The following values are all machine-learning estimates of the named functional's results, rather than calculations or measurements. Some random noise has been added.

For interstitial Zn added to the Ga2V cluster in germanium, the interstitial detachment energy (cost of moving the added interstitial far from the cluster, all species neutral) at the ML-estimated HSE06 level of theory is 3.7 eV.
Based on ML-estimated HSE06, the binding energy (drop in energy from two distant neutral defects to one neutral pair) for a complex of a substitutional Sn atom and one O atom in an interstitial position at nearest-neighbour separation in Ge (Fd-3m) is estimated at 0.3 eV.
This section concerns the first-neighbour pair formed by one P atom in place of a host Si atom and the Ba-on-Ge substitution in SiGe, whose defect-pair binding energy (all species neutral, positive for attraction) in ML-estimated HSE06 is 1.9 eV.
At the ML-estimated HSE06 level, the binding energy for Zn substituting for Si next to an extra Fe atom between lattice sites in silicon (remark: all defects neutral) is 2.0 eV.
Going by ML-estimated HSE06, the pairwise binding energy for the nearest-neighbour configuration of substitutional Sr on the Ge site and an extra Ni atom between lattice sites in SiGe, ordered as zinc blende (the real alloy is random) (remark: all defects neutral) should be 2.4 eV.
Going by ML-estimated HSE06, the association energy (energy released on pairing, with all species neutral) for a complex of Mg at a site normally held by Si and O at an interstitial site at nearest-neighbour separation in SiGe, ordered as zinc blende (the real alloy is random) should be 0.79 eV.
